Values estimated by a neural network (not first-principles results):

Formula & Space group & System & Theory & Result \\
\hline
Pb$_6$(BAs$_4$O$_{16}$)(AsO$_4$) & P$\bar{4}$ & - & ML-HSE06 hybrid DFT & predicted band gap 4.65 eV \\
GaTiSbO$_6$ & P2$_1$2$_1$2 & - & ML-HSE06 with spin-orbit coupling where it matters, over all directions & electron effective mass m* 1.15 m_0 \\
Ta$_6$V$_2$Ge$_6$MoW & C222 & - & ML-r2SCAN meta-GGA & bulk elastic modulus 208 GPa \\
HgZnSe2 & Pmc21 & (010) surface & ML-r2SCAN meta-GGA & surface energy σ 0.21 J m⁻² \\